Estimates for ideal, clean interfaces

the P4$_{2}$/mnm tantalum dioxide (110)/R3m Sb$_{2}$TeSe$_{2}$(0001) interface was studied in surrogate r2SCAN+rVV10 (remark: this method failed a lab check: work of separation), where its ideal work of separation equals 0.55 J/m².

Within surrogate r2SCAN+rVV10, P42/mnm ZnF2(100) on Fm-3m Li2S(110) is found to have an ideal work of separation of 1.26 J/m².

I4/mcm W5Si3(101) on P63/mmc Nb4AlC3(0001) was studied in surrogate r2SCAN+rVV10, where its ideal work of separation equals 4.64 J/m².

the Fm$\bar{3}$m cobalt disilicide (111)/I4/m Hf$_{5}$Te$_{4}$(110) interface was studied in surrogate r2SCAN+rVV10, where its ideal work of separation equals 1.49 J/m².